formula; symmetry; method; reflectance (550 nm) [%]
Y2Ni4GeNb3; P-4m2; ML-r²SCAN; 52.9
Y2RuAuIn4; Amm2; ML-r²SCAN; 51.2
Mg12Pd5Ru2Pt5; Cmmm; ML-r²SCAN; 62.6
YGa3Co3GeTe16; Pm; ML-r2SCAN+rVV10; 45.2
Ti2AlFeW2C2; Pm; ML-r²SCAN; 49.8
AlVGePd10; I4/mmm; ML-r²SCAN; 65.3
Y2BiC; P6_3/mmc; ML-r²SCAN; 49.2
Sr2LaAu6; P6/mmm; ML-r²SCAN; 45.2
Ga5Ge3; P6/mmm; ML-r²SCAN; 80.9
Rh9InGa2; P2/m; ML-r²SCAN; 68.6
CaMg3Zn14Ag12; Cm; ML-r²SCAN; 76.8
Pt2Zn3; Immm; ML-r²SCAN; 53.4
Lu2Sc3SnIr2Pd; R3m; ML-r2SCAN+rVV10; 44.4
Mn3Al7Co6Cu14Ge12; P-6m2; ML-r²SCAN; 52.5
PtFeRu2; P4/mmm; ML-r²SCAN; 73.2
ZrNb3AlGaRh; I-4m2; ML-r²SCAN; 56.4